Cs₂Li₄Ti₃Cu₃O₁₂ [P1̄, no. 2] | ML-r²SCAN, with HSE06's ε∞ | static ε_r: 11.0